Values estimated by a neural network for materials that may not exist

Calculations on ErYO2(SeO4) (I41cd) (at 300 K) with ML-DFT-r2SCAN yield an isotopically pure lattice thermal conductivity of 3.6 W/(m K).